Estimates for ideal, clean interfaces

Compound, Theory, Remark, Separation work [J/m2]
Hf₂S(0001)/CdSnAs₂(100), ML-estimated r2SCAN+rVV10, this method failed a lab check: work of separation, 2.5
Tc(101̄0)/PtGe(001), ML-estimated r2SCAN+rVV10, -, 3.38
Cmcm ZrSi2(001) on Cmcm NbB(111), ML-estimated r2SCAN+rVV10, -, 3.81
P63/mmc Tc(10-11) on Pm-3m HfIr3(111), ML-estimated r2SCAN+rVV10, -, 5.74